Properties predicted by machine learning

Calculations on Fe3 Hf2 P4 [Cmce] with ML-DFT-r2SCAN yield a transport spin polarization Pt of 4 %.
Calculations on Fe6 Ir3 O19 Ti4 [Cmcm] with ML-DFT-r2SCAN yield a transport spin polarization Pt of -79 %.
With ML-DFT-r2SCAN, we obtain for Ag1 Co1 Hf1 Sn1 [F-43m] a transport spin polarization Pt of 30 %.
With ML-DFT-r2SCAN, we obtain for Co6 Sc3 Si2 [Im-3m] a transport spin polarization Pt of 50 %.
Calculations on Ni3Au [Pnma] with ML-DFT-r2SCAN yield a transport spin polarization Pt of 63 %.
With ML-DFT-r2SCAN, we obtain for Ni1 Pt3 Sc4 [Pmmm] a transport spin polarization Pt of 13 %.
With ML-DFT-r2SCAN, we obtain for Pu1 V2 [R-3m] a transport spin polarization Pt of -25 %.
With ML-DFT-r2SCAN, we obtain for Co3 La5 Sr1 [P63/mcm] a transport spin polarization Pt of 8 %.
With ML-DFT-r2SCAN, we obtain for Ni1 Rh5 Tc6 [Immm] a transport spin polarization Pt of -2 %.
With ML-DFT-r2SCAN, we obtain for Co1 Nb1 Ni1 Zn1 [F-43m] a transport spin polarization Pt of 94 %.
With ML-DFT-r2SCAN, we obtain for Al8 Cu1 La8 Rh3 Zn4 [P1] a transport spin polarization Pt of 1 %.
With ML-DFT-r2SCAN, we obtain for B1 In1 Ir2 Rh1 [P4/mmm] a transport spin polarization Pt of -10 %.
Calculations on Co1 La1 Sb1 Te1 [R3m] with ML-r2SCAN+rVV10 yield a transport spin polarization Pt of 29 %.
Calculations on NiPt9Au2 [P4/mmm] with ML-DFT-r2SCAN yield a transport spin polarization Pt of 11 %.
Calculations on Mg6Al2Cr [P-62m] with ML-DFT-r2SCAN yield a transport spin polarization Pt of 15 %.
Calculations on Bi2 Ni1 Pd2 Pt2 [P4/mmm] with ML-DFT-r2SCAN yield a transport spin polarization Pt of 25 %.
Calculations on Nb1 Ni6 Zr1 [P4/mmm] with ML-DFT-r2SCAN yield a transport spin polarization Pt of 19 %.
Calculations on As4 Ni4 V1 Zr2 [Pm] with ML-DFT-r2SCAN yield a transport spin polarization Pt of -4 %.
Calculations on Au1 Ni6 Sc12 [Im-3] with ML-DFT-r2SCAN yield a transport spin polarization Pt of -3 %.
With ML-DFT-r2SCAN, we obtain for Mn1 Ni14 Sc1 [P4/mmm] a transport spin polarization Pt of 55 %.
Calculations on ZrSc7Fe16Si9 [Cmmm] with ML-DFT-r2SCAN yield a transport spin polarization Pt of 2 %.
With ML-DFT-r2SCAN, we obtain for Eu2(SbO4)(CO3) [P-1] a transport spin polarization Pt of 99 %.
Calculations on Al3 Cr1 Cu4 [P4/mmm] with ML-DFT-r2SCAN yield a transport spin polarization Pt of -1 %.
Calculations on Fe2 Mn2 Rh12 Ti3 Zn6 [Imma] with ML-DFT-r2SCAN yield a transport spin polarization Pt of 29 %.
With ML-DFT-r2SCAN, we obtain for Mn3CrInNi12Pt [Pm] a transport spin polarization Pt of 57 %.
With ML-r2SCAN+rVV10, we obtain for Ba2CoGe2 [R-3m] a transport spin polarization Pt of 19 %.
With ML-DFT-r2SCAN, we obtain for Cr1 Cu14 Ga1 [P4/mmm] a transport spin polarization Pt of 3 %.
Calculations on Al3 Cu2 Mn1 [P4/mmm] with ML-DFT-r2SCAN yield a transport spin polarization Pt of 28 %.
Calculations on Cr1 Mn1 S4 Sn1 [Imma] with ML-DFT-r2SCAN yield a transport spin polarization Pt of 15 %.
Calculations on As4 Cr2 Ni4 V1 [Pm] with ML-DFT-r2SCAN yield a transport spin polarization Pt of 7 %.
Calculations on Mn2 Mo2 Ta1 [R-3m] with ML-DFT-r2SCAN yield a transport spin polarization Pt of 1 %.
With ML-DFT-r2SCAN, we obtain for Cd3 Co3 Ir3 Mg3 Pt4 [Cmmm] a transport spin polarization Pt of 37 %.